Estimates, from a fitted model

# ML-estimated shear modulus [GPa]; ML-estimated highest Γ-point phonon frequency [cm-1]; ML-estimated Young modulus [gigapascals]; ML-estimated volume per atom [Å³]
nickel tin oxide (Ni2SnO4): 74 690 190 10.77
Ta4.2Nb0.8Si3: 130 460 320 15.68
vanadium zinc phosphide (V2ZnP): 90 450 223 13.68
tantalum zirconium carbide (Ta0.9Zr0.1C0.964): 220 670 513 11.19
cadmium boride (CdB2): 100 730 236 10.52
Zn4H9N4As: 17 2600 42.2 11.36
Zr2BC2: 160 870 389 11.79
barium gadolinium indium selenide (BaGd2In2Se7): 24 230 59 27.3
tantalum magnesium carbide (Ta4MgC3): 140 670 337 12.74
Cs6Mn3NiGe9Te25: 9 290 22.4 35.7
cadmium germanide (Cd2Ge): 26 140 66 22.7
Fm-3m ZrN0.561O0.374: 120 520 314 12.18
Y-Ti-Fe compound YTiFe4 (Fd-3m): 60 320 156 14.75
Pbam Bi4In2Ge4S13: 19 380 46.2 24.4
rubidium sodium bromide (Rb0.6Na0.4Br): 8.0 140 20.0 34.9
C2/c Fe2MoO10Si2: 46 1100 120 12.69
calcium hafnium iron silicide (Ca2Hf3Fe6Si7): 80 440 210 15.38
VSc4As2S3: 51 360 128 18.84
Ge6H11SeP: 8 2000 20.9 15.78
Ce-Nb-Pd compound CeNbPd: 27 210 78 21.1
Hf-Nd compound HfNd2: 22 130 56 30.1
strontium zinc fluoride (Sr2Zn7F18): 26 510 71 12.73
W-Ta-Cr compound WTaCr: 100 360 265 15.56
vanadium germanide (VGe2): 110 290 252 14.89